# Learned estimates of DFT results (not first-principles results)

Compound; Symmetry; Method; Result
PrFeGe2Ru; P1; ML-r²SCAN, from the Fermi surface; mean plasma frequency 1.87 eV
GaRhTiNi; No. 216; ML-r²SCAN; plasma frequency 1.79 eV